Q: What does ML-r²SCAN+rVV10 give for Zn$_2$Ba$_3$Sb$_4$ (No. 12)?
A: The vibrational free energy F$_{vib}$ at T = 100 K is 8.9 meV per atom.

Task: estimate the ML-r²SCAN+rVV10 result for GaInSb$_2$ (No. 12).
Answer: vibrational free energy F$_{vib}$ at T = 100 K 12.9 meV per atom

Q: What does ML-r²SCAN give for Li2PtSeO6 (P-3m1)?
A: The vibrational free energy F$_{vib}$ at T = 100 K is 75.8 meV per atom.

Q: What does ML-r²SCAN give for GaPO$_4$·H$_2$O (No. 15)?
A: The vibrational free energy F$_{vib}$ at T = 100 K is 140.8 meV per atom.

Q: What does ML-r²SCAN+U give for NbScNi$_2$O$_6$ (No. 155)?
A: The vibrational free energy F$_{vib}$ at T = 100 K is 65.5 meV per atom.

Task: estimate the ML-r²SCAN+rVV10 result for TiCaSb$_2$F$_{16}$ (No. 2).
Answer: vibrational free energy F$_{vib}$ at T = 100 K 53.9 meV per atom

Task: estimate the ML-r²SCAN+rVV10 result for Cr$_2$Ba$_3$N$_2$ (No. 11).
Answer: vibrational free energy F$_{vib}$ at T = 100 K 33.3 meV per atom

Task: estimate the ML-r²SCAN result for Ti$_2$TeSe$_2$O$_{10}$ (No. 25).
Answer: vibrational free energy F$_{vib}$ at T = 100 K 66.6 meV per atom

Task: estimate the ML-r²SCAN result for SrLiP$_3$O$_9$ (No. 2).
Answer: vibrational free energy F$_{vib}$ at T = 100 K 94.1 meV per atom

Task: estimate the ML-r²SCAN+U result for BaFeTe$_2$O$_8$ (No. 2).
Answer: vibrational free energy F$_{vib}$ at T = 100 K 61.7 meV per atom

Task: estimate the ML-r²SCAN+U result for TlCrTeO6 (P-31c).
Answer: vibrational free energy F$_{vib}$ at T = 100 K 69.6 meV per atom

Task: estimate the ML-r²SCAN result for BiTlS$_2$ (No. 166).
Answer: vibrational free energy F$_{vib}$ at T = 100 K 11.1 meV per atom

Q: What does ML-r²SCAN+rVV10 give for Pb$_2$RbCl$_5$ (No. 140)?
A: The vibrational free energy F$_{vib}$ at T = 100 K is 11.7 meV per atom.

Task: estimate the ML-r²SCAN+rVV10 result for AlZnLa$_3$Se$_7$ (No. 173).
Answer: vibrational free energy F$_{vib}$ at T = 100 K 20.3 meV per atom

Q: What does ML-r²SCAN give for Na$_2$CuV$_2$O$_{12}$P$_2$ (No. 14)?
A: The vibrational free energy F$_{vib}$ at T = 100 K is 81.4 meV per atom.

Task: estimate the ML-r²SCAN+rVV10 result for ZrCrAgS$_4$ (No. 3).
Answer: vibrational free energy F$_{vib}$ at T = 100 K 33.6 meV per atom

Q: What does ML-r²SCAN give for Be$_2$Si$_3$O$_8$ (No. 5)?
A: The vibrational free energy F$_{vib}$ at T = 100 K is 108.3 meV per atom.

Q: What does ML-r²SCAN give for Mn$_3$Ge (No. 194)?
A: The vibrational free energy F$_{vib}$ at T = 100 K is 29.5 meV per atom.

Task: estimate the ML-r²SCAN+rVV10 result for CrPt$_2$O$_6$ (No. 2).
Answer: vibrational free energy F$_{vib}$ at T = 100 K 74.2 meV per atom

Task: estimate the ML-r²SCAN result for TiAl$_2$MgO$_6$ (No. 33).
Answer: vibrational free energy F$_{vib}$ at T = 100 K 82.3 meV per atom

Task: estimate the ML-r²SCAN+rVV10 result for Cl$_2$SnTe (No. 122).
Answer: vibrational free energy F$_{vib}$ at T = 100 K 13.2 meV per atom

Task: estimate the ML-r²SCAN result for VBiTeO$_6$ (No. 113).
Answer: vibrational free energy F$_{vib}$ at T = 100 K 60.7 meV per atom

Task: estimate the ML-r²SCAN result for Cs2Cu3F8 (C2/m).
Answer: vibrational free energy F$_{vib}$ at T = 100 K 35.7 meV per atom

Task: estimate the ML-r²SCAN+rVV10 result for Sr$_2$Rb$_2$O$_3$ (No. 62).
Answer: vibrational free energy F$_{vib}$ at T = 100 K 28.9 meV per atom